According to ML-r2SCAN, BiRhO3 (R3c) (temperature: 300) has a lattice contribution to the thermal conductivity at room temperature (directional average, single isotope per element, r2SCAN + BTE) of 9.4 W/(m·K).
According to ML-r²SCAN+rVV10, La4Cu3Sb9Pt (No. 123) has a Drude plasma frequency of 4.48 eV.